compound, space group, system, method, migration energy [eV]
CdInGaO4, R3m, "Cd interstitial migration, ion charge: 2, path: the easiest", ML-r²SCAN on a learned potential's paths, 0.32
Li5Cr2V3O10, P-1, "v_V migration, ion charge: 2, path: the easiest", ML-HSE06 on a learned potential's paths, 1.72